Estimates, from a fitted model

For each compound: ML-estimated ionization energy [eV]; ML-estimated thermal conductivity [W/(m K)]; ML-estimated characteristic Debye temperature [kelvins]; ML-estimated formation enthalpy [eV atom⁻¹]
germanium(II) oxide, 5.73 6.4 380 -1.41
Ni3S2Br2 (C2/m), 6.12 3.9 225 -0.60
Ga₃Hg₆Se₄Br₁₃, 7.20 0.46 121 -0.71
Rb₇Te₃Br₁₉, 6.38 0.46 130 -1.20
calcium vanadium cadmium oxide CaV₂Cd₃O₉, 7.13 2.1 375 -2.22
rubidium sodium arsenide RbNa₂As, 2.37 1.1 221 -0.50
Mg₂InSbN₄, 5.68 17 493 -0.46
Al₃Sb₂As, 5.37 22 322 -0.36
H2O4IBrN2 (Pnma), 7.50 1.1 176 -0.16
gallium aluminum phosphide Ga₀.₉₈Al₀.₀₂P, 5.96 46 442 -0.52
Ca2ZnSb2, 4.18 1.4 255 -0.86
lead strontium oxide Pb₀.₈₅Sr₀.₁₅O, 5.08 1.5 177 -1.43
potassium cadmium antimonide KCdSb, 3.47 1.6 180 -0.46
SnBr3N2OF5, 7.80 0.9 142 -1.03
barium aluminum phosphide Ba₃Al₂P₄, 3.74 1.5 278 -1.16
tin phosphide Sn₃P₄, 5.11 5.1 287 -0.15
Sr₁₀Al₃Si₄N₁₅, 2.53 2.4 429 -1.32
copper lithium tin sulfide Cu₁.₈₉Li₀.₁₁SnS₃, 5.50 1.9 283 -0.46
AgZn2AlS4, 6.95 1.7 310 -0.98
cerium tin bromide Ce₂SnBr₈, 6.07 0.53 158 -1.88
PbCON, 6.18 1.7 194 -0.50
tin lead selenide Sn₁.₈Pb₀.₂Se₃, 5.28 0.8 169 -0.44
H₄InTi₂S₂N₃, 5.87 2.5 336 -0.74
copper lithium tin sulfide Cu₁.₉Li₀.₁SnS₃, 5.51 1.9 283 -0.46
Sn₀.₃₄Ge₀.₆₆Se, 5.17 0.9 202 -0.35
CaMg2P2, 4.58 6.7 470 -1.12
hexagonal zinc tin nitride Zn₀.₆Sn₁.₄N₂ (P6₃mc, #186), 5.51 14 436 -0.05
platinum palladium sulfide Pt₀.₉₅Pd₀.₀₅S₂, 6.13 59 247 -0.36
HfS₀.₁₅Se₁.₈₅, 6.23 3.9 196 -1.50
sodium selenide NaSe₃, 5.43 1.0 176 -0.48